Approximate values: calculated results with some random noise added.

Using approximate r2SCAN, we find that the 3D migration energy barrier E_m for diffusion of ruthenium-site vanadium via ruthenium vacancies in Ru is about 2.03 eV.
In approximate HSE06, the transition level ε(0/-1) measured from the VBM associated with a complex of nitrogen incorporated on the oxygen sublattice and an oxygen vacancy (N_O–V_O) in rhombohedral perovskite LaAlO3 is about 3.9 eV.
With approximate r2SCAN, the binding energy (> 0 is attractive) for (Nb_Mo–V_Mo)^{-1} from Nb_Mo^{-1} + V_Mo^{0} for a complex of niobium incorporated on the molybdenum sublattice and a molybdenum vacancy (Nb_Mo–V_Mo) in molybdenite (MoS2) (P63/mmc, No. 194) is 0.40 eV.
The entry for diffusion of platinum-site zinc via platinum vacancies in Pt records the approximate r2SCAN vacancy formation energy as 0.47 eV.
Density functional theory with approximate r2SCAN puts the 3D migration energy barrier E_m for diffusion of titanium-site germanium via titanium vacancies in rock-salt TiC (remark: The search reached its limit of time before it had tried every likely hop, so a lower path is likelier than usual; The C atoms round a vacancy of Ti can bond to each other in many ways, of which a search meets only some) at about 4.4 eV.
This section concerns Tc-doped Ta at 600 K, whose E_seg,min in approximate r2SCAN is about -0.07 eV.
For a complex of calcium incorporated on the aluminum sublattice and yttrium incorporated on the aluminum sublattice (Ca_Al–Y_Al) in α-Al2O3, the binding energy (> 0 is attractive) for (Ca_Al–Y_Al)^{+1} from Ca_Al^{+1} + Y_Al^{0} expected from approximate PBE0 is -0.06 eV.
Based on approximate dielectric-dependent hybrid+SOC, the valence band discontinuity ΔE_v (positive if higher in LaAl0.75Sc0.25O3) for the LaSc0.25Al0.75O3/NaTaO3 heterojunction (substrate: SrTiO3(001)) is estimated at about 0.22 eV.
The Schottky barrier to the valence band for monolayer MoSe2 on TaC(100) (remark: this method failed a lab check: a barrier's change between two contacts, against spectra), according to approximate r2SCAN+rVV10 with HSE06 band edges, is 1.25 eV.
